# ML estimates for known or invented materials

## Bi2AsTe in R-3m, no. 166, (01-15)-oriented surface
ML-r2SCAN+rVV10 results
electron work function: 4.22 eV

## amorphous Si0.9Mg0.1Ox
an ML model of a learned potential results
specific mass: 2.23 g cm⁻³